Learned estimates of DFT results for materials that may not exist (not first-principles results):

We ran ML-r2SCANh on Lu3Ta2AlGeO12 in P4/m and found that its static dielectric constant is 30.